According to ML-r2SCAN+rVV10, glassy SiPON (20.1 at.% Si, 13.4 at.% P, 51.8 at.% O and 14.6 at.% N) (remark: a learned potential made the glass) has an E_form of -2.27 eV/atom.

At the ML-DFT-r2SCAN level, trigonal lanthanum rhodium germanide (La2RhGe6) [P-3m1, trigonal] shows a predicted VBM–CBM gap of 0.00 eV.

According to ML-DFT-HSE06, tetragonal ordered InSi1.5Sn3Ge4.5(001) surface [P-4c2, tetragonal] (from the bulk band edges) has an IP of 4.55 eV.

At the ML-DFT-r2SCAN level, La solute in Al at 550 K shows a free energy of solute segregation to grain boundaries of -1.81 eV.